Crystal	Space group	System	Theory	Remark	Result
Mg7Zr	Fm-3m	-	ML-r2SCAN	-	predicted band gap 0.00 eV
molybdenum trioxide	P2_1/m, No. 11	Nb-for-Mo substitution	ML-HSE06	further charges may be stable	transition level above valence band (0/-1) 1.53 eV
SrNb2O6(101) on a SrMg2As2(10-11) substrate	-	-	ML-r²SCAN+rVV10 with HSE06 band edges	-	valence offset (film less substrate) -3.90 eV
Fm-3m Li2Se(110) on Pmc21 ScAlN2(010) [wurtzite (10-10)]	-	-	ML-r²SCAN+rVV10	this method failed a lab check	work of separation 1.22 J/m²
Ba0.5Pb0.5HfO3/SrHfO3 on PbHfO3(001)	-	-	an ML model of a dielectric-dependent hybrid + SOC	this method failed a lab check	hole barrier from the first layer into the second 0.89 eV
CuSi2S7	Fmm2	-	ML-r²SCAN+rVV10	-	predicted band gap 0.49 eV
Na2Li2P2O7	P-1, No. 2	-	ML-HSE06	-	predicted band gap 7.17 eV
aluminum silicon yttrium oxynitride glass (Al0.36Si0.32Y0.32O1.207N0.302)	-	-	ML-HSE06	a learned potential made the glass	predicted gap with tail states 4.49 eV
Mo2O3S	P3m1, No. 156	-	ML-r²SCAN+rVV10	-	mean linear thermal expansion at 300 K 6.1 ppm/K
Cs2SnTe3	Pbca, No. 61	-	ML-r²SCAN+rVV10	-	energy of formation -0.87 eV per atom
K6Sr3ZrV2Se15	Imm2	-	ML-r²SCAN+rVV10	-	mean lattice thermal conductivity with one isotope of each element at 300 K by the Boltzmann equation in r2SCAN 0.44 W/(m K)
In2AlP3	I-4m2, No. 119	(213) surface, from the bulk band edges	ML-r2SCAN	-	ionization potential 5.49 eV
Ba0.5Ca0.5Hf0.25Ti0.75O3/PbHf0.75Ti0.25O3 on PrScO3(001)	-	-	an ML model of a dielectric-dependent hybrid + SOC	this method failed a lab check	electron barrier from the first layer into the second 0.51 eV
Cs2Cu3	Immm, No. 71	(103) surface	ML-r²SCAN+rVV10	-	work function 2.08 eV
monolayer antimonene on IrO2(110)	-	-	ML-r²SCAN+rVV10	-	unrelaxed work of separation 2.43 J/m²
Y2MgZr6As6N	P4/m, No. 83	-	ML-r2SCAN	-	plasma frequency 2.54 eV
Cu2ZnSnSeS3	P1	Hf on S's site, in the growth that favours it most	ML-r²SCAN with HSE06 band edges	further charges may be stable	formation energy with Fermi level in mid gap 4.16 eV
film of Mg3Au on HfO2, with 7 interfacial O atoms per nm²	-	-	ML-r2SCAN	a learned potential made the glass	unrelaxed work of separation 3.62 J/m²
BaWO4(001) on a GeSe(100) substrate	-	-	ML-r²SCAN+rVV10 with HSE06 band edges	-	valence offset (film less substrate) -3.26 eV
CuGa2 on a BAs(110) substrate	-	-	ML-r²SCAN with HSE06 band edges	this method failed a lab check	electron barrier 1.61 eV
cubic cesium potassium antimonide	-	Ge-for-Sb substitution	ML-HSE06	further charges may be stable	transition level above valence band (0/-1) 1.23 eV
Ca2Pd7ZnP3	I-4m2	-	ML-r2SCAN	-	energy of formation -0.83 eV per atom
KNa7Ca8Sb8	C222_1, No. 20	-	ML-r2SCAN	-	shear modulus 20.8 GPa
film of crystalline MoW on HfO2	-	-	ML-r2SCAN	a learned potential made the glass	unrelaxed work of separation 2.62 J/m²